Neural-network predictions (not calculations).

With ML-r2SCAN, we obtain for neutral Vac$_{\mathrm{Co}}$ in Co$_3$GaC (space group Pm-3m) (Co-rich) a formation energy E$_f$ of 0.60 eV.

With ML-r2SCAN, we obtain for neutral Vac$_{\mathrm{Ni}}$ in Mg$_3$Ni$_{20}$B$_6$ (space group Fm-3m) (Ni-rich) a formation energy E$_f$ of 1.18 eV.